| Crystal | Method | Remark | Estimated band gap energy by the Tauc method [eV] |
|---|---|---|---|
| a-Hf–Ge–O (29.3 at.% Hf, 4 at.% Ge and 66.7 at.% O) | ML-r²SCAN with HSE06's shift | a learned potential made the glass; this method failed a lab check | 5.4 |
| a-B–Si–La–O–N (22.1 at.% B, 14.6 at.% Si, 10.3 at.% La, 3.7 at.% O and 49.3 at.% N) | ML-r²SCAN with HSE06's shift | a learned potential made the glass; this method failed a lab check | 3.8 |
| amorphous Zr42Si34Hf17La7 oxide | ML-r²SCAN with HSE06's shift | a learned potential made the glass; this method failed a lab check | 5.5 |
| a-Zr–Na–O (32.3 at.% Zr, 2.1 at.% Na and 65.6 at.% O) | ML-r²SCAN with HSE06's shift | a learned potential made the glass; this method failed a lab check | 5.1 |
| a-In–Sn–Zn–O (15.1 at.% In, 14.8 at.% Sn, 8.9 at.% Zn and 61.2 at.% O) | ML-r²SCAN with HSE06's shift | a learned potential made the glass; this method failed a lab check | 2.1 |
| a-Zn–Bi–O (37.5 at.% Zn, 10 at.% Bi and 52.5 at.% O) | ML-r²SCAN with HSE06's shift | a learned potential made the glass; this method failed a lab check | 2.6 |
| amorphous As28Ge34W38 | ML-r²SCAN with HSE06's shift | a learned potential made the glass; this method failed a lab check | 1.9 |
| a-P–Zr–O (27.3 at.% P, 1.4 at.% Zr and 71.2 at.% O) | ML-r²SCAN with HSE06's shift | a learned potential made the glass; this method failed a lab check | 6.3 |
| a-Te–Si–Sr–O (17.1 at.% Te, 14.4 at.% Si, 2.7 at.% Sr and 65.8 at.% O) | ML-r²SCAN with HSE06's shift | a learned potential made the glass; this method failed a lab check | 3.8 |
| amorphous Zr oxynitride with 14% N | ML-r²SCAN with HSE06's shift | a learned potential made the glass; this method failed a lab check | 3.8 |
| amorphous W10Si54Hf36 | ML-r²SCAN with HSE06's shift | a learned potential made the glass; this method failed a lab check | 2.7 |
| a-Si–B–Sr–O (24.3 at.% Si, 8.2 at.% B, 3.2 at.% Sr and 64.2 at.% O) | ML-r²SCAN with HSE06's shift | a learned potential made the glass; this method failed a lab check | 7.2 |
| a-Si–Al–B–O–N (24 at.% Si, 6.7 at.% Al, 6.3 at.% B, 54.2 at.% O and 8.8 at.% N) | ML-r²SCAN with HSE06's shift | a learned potential made the glass; this method failed a lab check | 6.2 |
| a-Ge–Si–Ca–O (17.8 at.% Ge, 12.5 at.% Si, 4.5 at.% Ca and 65.2 at.% O) | ML-r²SCAN with HSE06's shift | a learned potential made the glass; this method failed a lab check | 5.1 |
| amorphous La39Si34Na27 oxide | ML-r²SCAN with HSE06's shift | a learned potential made the glass; this method failed a lab check | 5.8 |
| a-Bi–Al–Hf–O (18.3 at.% Bi, 15.2 at.% Al, 5.4 at.% Hf and 61.1 at.% O) | ML-r²SCAN with HSE06's shift | a learned potential made the glass; this method failed a lab check | 3.6 |
| a-FeTeS (atomic ratio Fe:Te:S = 31:38:31) | ML-r²SCAN with HSE06's shift | a learned potential made the glass; this method failed a lab check | 1.1 |
| amorphous Y49Ta25Hf26 oxide | ML-r²SCAN with HSE06's shift | a learned potential made the glass; this method failed a lab check | 5.1 |
| a-SbTeSe8 | ML-r²SCAN with HSE06's shift | a learned potential made the glass; this method failed a lab check | 1.1 |
| amorphous Al72Zr28 oxynitride with 16% N | ML-r²SCAN with HSE06's shift | a learned potential made the glass; this method failed a lab check | 4.4 |
| a-Si–Y–Al–O–N (27.9 at.% Si, 8 at.% Y, 4 at.% Al, 33.1 at.% O and 27.1 at.% N) | ML-r²SCAN with HSE06's shift | a learned potential made the glass; this method failed a lab check | 4.8 |
| a-Nb–Hf–Ba–Sc–O (16.45 at.% Nb, 10.32 at.% Hf, 4.52 at.% Ba, 0.97 at.% Sc and 67.74 at.% O) | ML-r²SCAN with HSE06's shift | a learned potential made the glass; this method failed a lab check | 4.4 |
| a-Nb–Lu–O (16.9 at.% Nb, 16.3 at.% Lu and 66.8 at.% O) | ML-r²SCAN with HSE06's shift | a learned potential made the glass; this method failed a lab check | 4.4 |
| glassy silicon-antimony-tellurium (4 at.% Si, 53 at.% Sb and 43 at.% Te) | ML-r²SCAN with HSE06's shift | a learned potential made the glass; this method failed a lab check | 0.5 |
| a-Zr–Y–Ti–O (19.8 at.% Zr, 11.6 at.% Y, 3.9 at.% Ti and 64.7 at.% O) | ML-r²SCAN with HSE06's shift | a learned potential made the glass; this method failed a lab check | 4.6 |
| amorphous As68In10S15Se7 | ML-r²SCAN with HSE06's shift | a learned potential made the glass; this method failed a lab check | 0.9 |
| a-Si–B–O–N (24.8 at.% Si, 15.9 at.% B, 30.8 at.% O and 28.5 at.% N) | ML-r²SCAN with HSE06's shift | a learned potential made the glass; this method failed a lab check | 5.1 |
| a-Mg–Hf–Pb–O (32.9 at.% Mg, 8.7 at.% Hf, 4.1 at.% Pb and 54.3 at.% O) | ML-r²SCAN with HSE06's shift | a learned potential made the glass; this method failed a lab check | 4.1 |
| amorphous Ni56Al44 oxide | ML-r²SCAN with HSE06's shift | a learned potential made the glass; this method failed a lab check | 4.2 |
| a-Si–Ca–B–Hf–O (19.8 at.% Si, 9.3 at.% Ca, 5.6 at.% B, 2.6 at.% Hf and 62.6 at.% O) | ML-r²SCAN with HSE06's shift | a learned potential made the glass; this method failed a lab check | 6.5 |
| a-Al–Si–P–B–O (20.8 at.% Al, 7.7 at.% Si, 4.8 at.% P, 3.3 at.% B and 63.4 at.% O) | ML-r²SCAN with HSE06's shift | a learned potential made the glass; this method failed a lab check | 6.5 |
| a-Si–Zr–O–N (34.1 at.% Si, 3.4 at.% Zr, 37.5 at.% O and 25 at.% N) | ML-r²SCAN with HSE06's shift | a learned potential made the glass; this method failed a lab check | 4.0 |